Output of a DFT surrogate for possibly hypothetical materials (not simulated directly):

[ML-r2SCAN+rVV10] SnAs₂O₅ in C2/c: phonon band center = 357 cm-1
[ML-DFT (r2SCAN)] gallium sesquisulfide (Ga₂S₃) in I4₁md: phonon band center = 228 cm-1
[ML-DFT (r2SCAN)] ZnGeSeO₆ in P312: phonon band center = 427 cm-1
[ML-r2SCAN+rVV10] SrMg₂Bi₂ in P3̄m1: phonon band center = 131 cm-1